Estimated by a model fitted to DFT

## orthorhombic perovskite-type yttrium orthoaluminate (100) covered by lithium(110)
estimated r2SCAN+rVV10 results
remark: this method failed a lab check: a work of adhesion's change between two substrates
interface separation energy: 1.34 J/m²

## Ir3Si4(100)/titanium(10-10) junction
estimated r2SCAN+rVV10 results
work of separation per unit area: 4.47 J/m²

## nickel fluoride (101)/zinc telluride (110) junction
estimated r2SCAN+rVV10 results
work of separation per unit area: 0.28 J/m²

## V(110) on ZrO2-ended BaZrO3(001) (cubic perovskite structure)
estimated r2SCAN+rVV10 results
remark: this method failed a lab check: a work of adhesion's change between two substrates
interface separation energy: 1.95 J/m²

## yttrium antimonide (100)/titanium aluminide (110) junction
estimated r2SCAN+rVV10 results
work of separation per unit area: 1.63 J/m²

## hexagonal cobalt(0001)/nickel monoboride (010) junction
estimated r2SCAN+rVV10 results
work of separation per unit area: 3.7 J/m²

## LuIr2(100)/ThIr5(10-10) junction
estimated r2SCAN+rVV10 results
work of separation per unit area: 4.02 J/m²

## Ni3Sn4(100)/iridium oxide (110) junction
estimated r2SCAN+rVV10 results
work of separation per unit area: 2.44 J/m²

## Pm-3m CsPbF3(100) on R-3c Ga2O3(10-11)
estimated r2SCAN+rVV10 results
work of separation per unit area: 1.21 J/m²

## Pnnm PtGe2(101) on Pnma YCuS2(100)
estimated r2SCAN+rVV10 results
remark: this method failed a lab check: work of separation
work of separation per unit area: 0.83 J/m²

## P213 CoSi(100) on Fm-3m NdSb(100)
estimated r2SCAN+rVV10 results
work of separation per unit area: 2.33 J/m²

## calcium(111)/barium magnesium niobate (11-20) junction
estimated r2SCAN+rVV10 results
remark: this method failed a lab check: work of separation
work of separation per unit area: 1.49 J/m²

## ScPt3(110)/YGe3(010) junction
estimated r2SCAN+rVV10 results
work of separation per unit area: 4.43 J/m²

## LaRu2(111)/Nb4O5(100) junction
estimated r2SCAN+rVV10 results
work of separation per unit area: 3.58 J/m²

## holmium monotelluride (100)/palladium monotelluride (10-10) junction
estimated r2SCAN+rVV10 results
work of separation per unit area: 1.09 J/m²

## hafnium pentatelluride (010)/Zr5Ge3(0001) junction
estimated r2SCAN+rVV10 results
work of separation per unit area: 1.86 J/m²

## NaTlO2(10-14)/Ca4Sb2O(001) junction
estimated r2SCAN+rVV10 results
work of separation per unit area: 0.99 J/m²

## Cu(001) on NaF(001) (rock salt structure)
estimated r2SCAN+rVV10 results
remark: this method failed a lab check: a work of adhesion's change between two substrates
interface separation energy: 0.41 J/m²

## boron subphosphide (01-12)/Ba2BiSbO6(0001) junction
estimated r2SCAN+rVV10 results
work of separation per unit area: 1.44 J/m²

## Cmcm ScSi(111) on P63/mmc V2GaC(0001)
estimated r2SCAN+rVV10 results
work of separation per unit area: 3.73 J/m²

## Immm Ti3B4(001) on R3m NiS(10-11)
estimated r2SCAN+rVV10 results
work of separation per unit area: 3.39 J/m²

## Cmc21 Zn2PN3(100) on Pbca HfO2(010)
estimated r2SCAN+rVV10 results
work of separation per unit area: 2.85 J/m²

## P63/mmc Dy(10-10) on R-3c LaAlO3(01-12)
estimated r2SCAN+rVV10 results
remark: this method failed a lab check: work of separation
work of separation per unit area: 2.3 J/m²

## Fd-3m ZrW2(100) on P-62m Pt2Ge(10-10)
estimated r2SCAN+rVV10 results
work of separation per unit area: 5.21 J/m²

## zirconium(0001)/lanthanum scandate (100) junction
estimated r2SCAN+rVV10 results
remark: this method failed a lab check: work of separation
work of separation per unit area: 2.12 J/m²

## hafnium triselenide (10-1)/sodium oxide (111) junction
estimated r2SCAN+rVV10 results
work of separation per unit area: 0.52 J/m²

## yttrium dodecaboride (100)/TiTc(111) junction
estimated r2SCAN+rVV10 results
work of separation per unit area: 5.09 J/m²

## osmium(10-10)/dimolybdenum nitride (100) junction
estimated r2SCAN+rVV10 results
work of separation per unit area: 4.69 J/m²

## IrGe(101)/indium phosphide (111)B junction
estimated r2SCAN+rVV10 results
remark: this method failed a lab check: work of separation
work of separation per unit area: 2.2 J/m²

## ScPt(111)/palladium diantimonide (111) junction
estimated r2SCAN+rVV10 results
work of separation per unit area: 2.93 J/m²

## PdCoO2(01-12)/praseodymium oxychloride (001) junction
estimated r2SCAN+rVV10 results
remark: this method failed a lab check: work of separation
work of separation per unit area: 0.5 J/m²

## dititanium nitride (110)/tetragonal zirconia(101) junction
estimated r2SCAN+rVV10 results
remark: this method failed a lab check: work of separation
work of separation per unit area: 2.41 J/m²